Neural-network predictions for possibly hypothetical materials

1. melt-quenched amorphous As26Sb41Se33: ML-DFT-r2SCAN (remark: a learned potential made the glass) static dielectric constant 28.9
2. amorphous Co66Ca34 oxynitride with 39% N: ML-DFT-r2SCAN (remark: a learned potential made the glass) static dielectric constant 14.8
3. melt-quenched amorphous Al0.71La0.29O0.734N0.51: ML-DFT-r2SCAN (remark: a learned potential made the glass) static dielectric constant 15.3
4. melt-quenched amorphous As22Al28Ge16Se34: ML-DFT-r2SCAN (remark: a learned potential made the glass) static dielectric constant 12.9
5. melt-quenched amorphous 85.1SiO2-5.7P2O5-4.6Na2O-4.6Al2O3 (mol%): ML-DFT-r2SCAN (remark: a learned potential made the glass) static dielectric constant 4.39
6. amorphous In42Ta42Fe16 oxide: ML-DFT-r2SCAN (remark: a learned potential made the glass) static dielectric constant 17.6
7. melt-quenched amorphous 72.6TiO2-14.3Nb2O5-4.8Sc2O3-8.3ZrO2 (mol%): ML-DFT-r2SCAN (remark: a learned potential made the glass) static dielectric constant 28.2
8. amorphous Si74Ta26 oxide: ML-DFT-r2SCAN (remark: a learned potential made the glass) static dielectric constant 6.00
9. melt-quenched amorphous 80SnO2-14.3Ga2O3-5.7MgO (mol%): ML-DFT-r2SCAN (remark: a learned potential made the glass) static dielectric constant 13.9
10. melt-quenched amorphous Ga27Si13Ge10Se50: ML-DFT-r2SCAN (remark: a learned potential made the glass) static dielectric constant 12.9
11. amorphous Ta42B22Hf22Si14 oxide: ML-DFT-r2SCAN (remark: a learned potential made the glass) static dielectric constant 11.6
12. amorphous Hf95Ta3La2 oxide: ML-DFT-r2SCAN (remark: a learned potential made the glass) static dielectric constant 19.5